Estimated by a model fitted to DFT

Crystal  Functional  Remark  Result
R-3m RbDyO2(0001) on I41/amd ScVO4(100)  ML-estimated r2SCAN+rVV10  -  work of separation per unit area 0.44 J m-2
Fm-3m Co2MnAl(100) on Im-3m Nb(100)  ML-estimated r2SCAN+rVV10  -  work of separation per unit area 4.28 J m-2
titanium monosilicide (110)/monoclinic molybdenum dioxide (101̄) junction  ML-estimated r2SCAN+rVV10  -  work of separation per unit area 2.29 J m-2
Pm-3m HfRu(100) on Cmc21 Si2N2O(110)  ML-estimated r2SCAN+rVV10  this method failed a lab check: work of separation  work of separation per unit area 3.03 J m-2
Fm-3m Ag(100) on P6/mmm YSi2(11-20)  ML-estimated r2SCAN+rVV10  -  work of separation per unit area 1.64 J m-2
P63/mmc Hf2S(0001) on I-4 Zr3Te(100)  ML-estimated r2SCAN+rVV10  -  work of separation per unit area 2.98 J m-2
Ta₂Se(001)/thorium dioxide (111) junction  ML-estimated r2SCAN+rVV10  this method failed a lab check: work of separation  work of separation per unit area 0.44 J m-2
R-3m MoB2(01-12) on P63/mmc Tb(0001)  ML-estimated r2SCAN+rVV10  -  work of separation per unit area 3.9 J m-2
Bi₂GeO₅(100)/molybdenum trioxide (100) junction  ML-estimated r2SCAN+rVV10  -  work of separation per unit area 0.4 J m-2
silver(100)/magnesium(0001) junction  ML-estimated r2SCAN+rVV10  -  work of separation per unit area 1.87 J m-2
lanthanum(111)/calcium hexaboride-structured yttrium hexaboride (111) interface  ML-estimated r2SCAN+rVV10  this method has passed no lab check, and failed one on pairs that react  interface separation energy 2.06 J m-2
palladium(110)/scandium niobate (110) junction  ML-estimated r2SCAN+rVV10  this method failed a lab check: work of separation  work of separation per unit area 1.09 J m-2
nickel monoboride (010)/TiRe(100) junction  ML-estimated r2SCAN+rVV10  -  work of separation per unit area 4.38 J m-2
P4/mmm FePt(001) on Pnma CoB(210)  ML-estimated r2SCAN+rVV10  -  work of separation per unit area 4.63 J m-2
P-6m2 MoP(10-10) on Pna21 BeSiN2(010)  ML-estimated r2SCAN+rVV10  this method failed a lab check: work of separation  work of separation per unit area 1.12 J m-2
ruthenium aluminide (110)/CuAl(001) junction  ML-estimated r2SCAN+rVV10  -  work of separation per unit area 3.69 J m-2
ruthenium(0001)/FeSi-structured rhodium silicide (001) interface  ML-estimated r2SCAN+rVV10  this method has passed no lab check, and failed one on pairs that react  interface separation energy 4.17 J m-2
HfIr₃(100)/lead(100) junction  ML-estimated r2SCAN+rVV10  -  work of separation per unit area 3.01 J m-2
actinium dihydride (110)/CaCd₂Sb₂(0001) junction  ML-estimated r2SCAN+rVV10  this method failed a lab check: work of separation  work of separation per unit area 1.21 J m-2
dicobalt silicide (001)/dihafnium sulfide (0001) junction  ML-estimated r2SCAN+rVV10  -  work of separation per unit area 4.45 J m-2
Ti₃AlN(111)/dimolybdenum nitride (101) junction  ML-estimated r2SCAN+rVV10  -  work of separation per unit area 4.5 J m-2
Ti₂AlN(0001)/nickel(110) junction  ML-estimated r2SCAN+rVV10  -  work of separation per unit area 5.7 J m-2
FeNi(100)/hafnium triselenide (101̄) junction  ML-estimated r2SCAN+rVV10  this method failed a lab check: work of separation  work of separation per unit area 2.46 J m-2
divanadium carbide (010)/dihafnium silicide (211) junction  ML-estimated r2SCAN+rVV10  -  work of separation per unit area 4.35 J m-2
silver(001)/anti-rutile-structured dititanium nitride (111) interface  ML-estimated r2SCAN+rVV10  this method has passed no lab check, and failed one on pairs that react  interface separation energy 2.27 J m-2
rhodium monotelluride (101̄0)/SiGe(110) junction  ML-estimated r2SCAN+rVV10  this method failed a lab check: work of separation  work of separation per unit area 2.12 J m-2
tungsten(110)/silica(001) (α-cristobalite type) interface  ML-estimated r2SCAN+rVV10  this method failed a lab check: a work of adhesion's change between two substrates  interface separation energy 2.24 J m-2
iridium(111)/molybdenum disilicide-structured molybdenum disilicide (110) interface  ML-estimated r2SCAN+rVV10  this method has passed no lab check, and failed one on pairs that react  interface separation energy 4.63 J m-2
P63/mmc Al5C3N(0001) on Pnma LaInO3(100)  ML-estimated r2SCAN+rVV10  -  work of separation per unit area 1.35 J m-2
Fm-3m Pd(110) on C2/m Gd3BiO3(100)  ML-estimated r2SCAN+rVV10  this method failed a lab check: work of separation  work of separation per unit area 2.88 J m-2
molybdenum monocarbide (101̄0)/V₂Se₉(110) junction  ML-estimated r2SCAN+rVV10  this method failed a lab check: work of separation  work of separation per unit area 1.34 J m-2
diiridium phosphide (110)/sodium oxide (110) junction  ML-estimated r2SCAN+rVV10  this method failed a lab check: work of separation  work of separation per unit area 1.68 J m-2